Task: estimate the ML-r2SCAN+rVV10 result for monoclinic K2RbSc2Br9 [C2/c].
Answer: second-order elastic constant C33 28 GPa

Task: estimate the ML-r2SCAN meta-GGA result for monoclinic YNi3Si2 [C2/m].
Answer: second-order elastic constant C33 249 GPa

Task: estimate the ML-r2SCAN meta-GGA result for hexagonal V4AgC2Si [P-6m2].
Answer: second-order elastic constant C33 301 GPa

Q: What does ML-r2SCAN+rVV10 give for orthorhombic Y13Al3GePS5 [Pmc2_1]?
A: The second-order elastic constant C33 is 129 GPa.

Q: What does ML-r2SCAN+U give for trigonal MnAlIrS6 [P-31c]?
A: The second-order elastic constant C33 is 87 GPa.

Q: What does ML-r2SCAN+U and HSE06 give for Sr3LaTiFeO8 [Amm2]?
A: The second-order elastic constant C33 is 246 GPa.

Q: What does ML-r2SCAN meta-GGA give for Ba8Zr21Sc7In16Pt8Rh14 [Amm2]?
A: The second-order elastic constant C33 is 110 GPa.

Q: What does ML-r2SCAN meta-GGA give for monoclinic Y2RhS [P2_1/m]?
A: The second-order elastic constant C33 is 133 GPa.

Task: estimate the ML-r2SCAN meta-GGA result for tetragonal Rh3Ag5 [P4/mmm].
Answer: second-order elastic constant C33 175 GPa

Task: estimate the ML-r2SCAN meta-GGA result for La3Ru4P4 [Immm].
Answer: second-order elastic constant C33 233 GPa

Q: What does ML-r2SCAN meta-GGA give for CaIrZn [P-6m2]?
A: The second-order elastic constant C33 is 105 GPa.

Task: estimate the ML-r2SCAN meta-GGA result for tetragonal SrCaCuScO3S [P4/nmm].
Answer: second-order elastic constant C33 130 GPa

Task: estimate the ML-r2SCAN+rVV10 result for rhombohedral Bi2GaSe4 [R-3m].
Answer: second-order elastic constant C33 41 GPa

Task: estimate the ML-r2SCAN meta-GGA result for orthorhombic Ga3Ge13 [Amm2].
Answer: second-order elastic constant C33 133 GPa

Q: What does ML-r2SCAN+U give for Ca3HfV2O9 [P-42m]?
A: The second-order elastic constant C33 is 309 GPa.

Task: estimate the ML-r2SCAN meta-GGA result for trigonal InPd8As2 [P3m1].
Answer: second-order elastic constant C33 202 GPa

Q: What does ML-r2SCAN meta-GGA give for trigonal MgAu2ZnAl [P3m1]?
A: The second-order elastic constant C33 is 198 GPa.

Task: estimate the ML-r2SCAN meta-GGA result for tetragonal VMoRh2 [P4/mmm].
Answer: second-order elastic constant C33 442 GPa

Q: What does ML-r2SCAN meta-GGA give for YbMn2Si2C [P4/mmm]?
A: The second-order elastic constant C33 is 225 GPa.

Q: What does ML-r2SCAN+rVV10 give for rhombohedral CdGe3Se4 [R3m]?
A: The second-order elastic constant C33 is 51 GPa.

Task: estimate the ML-r2SCAN meta-GGA result for orthorhombic Hf2ZrTa3Si6O24 [Cmmm].
Answer: second-order elastic constant C33 387 GPa

Task: estimate the ML-r2SCAN+U result for monoclinic VAsF5 [C2/c].
Answer: second-order elastic constant C33 65 GPa

Q: What does ML-r2SCAN meta-GGA give for monoclinic Sr5RhAg2 [C2/c]?
A: The second-order elastic constant C33 is 37 GPa.

Q: What does ML-r2SCAN meta-GGA give for hexagonal GaAlSn [P6_3/mmc]?
A: The second-order elastic constant C33 is 70 GPa.

Q: What does ML-r2SCAN meta-GGA give for ScGa3C3 [Cm]?
A: The second-order elastic constant C33 is 290 GPa.

Q: What does ML-r2SCAN meta-GGA give for rhombohedral Sc16Al3GaCuPd19 [R3]?
A: The second-order elastic constant C33 is 179 GPa.

Task: estimate the ML-r2SCAN meta-GGA result for tetragonal Pd4Au5Zn [P4/mmm].
Answer: second-order elastic constant C33 187 GPa

Q: What does ML-r2SCAN meta-GGA give for monoclinic Ho2Cr2C3 [C2/m]?
A: The second-order elastic constant C33 is 280 GPa.

Q: What does ML-r2SCAN meta-GGA give for tetragonal AuAgZnIn [P4mm]?
A: The second-order elastic constant C33 is 111 GPa.

Task: estimate the ML-r2SCAN meta-GGA result for orthorhombic RhIrZn6 [Pmm2].
Answer: second-order elastic constant C33 228 GPa

Q: What does ML-r2SCAN meta-GGA give for TiRhIn5 [P4/mmm]?
A: The second-order elastic constant C33 is 137 GPa.

Task: estimate the ML-r2SCAN meta-GGA result for tetragonal Ni2PtP [I4/mcm].
Answer: second-order elastic constant C33 322 GPa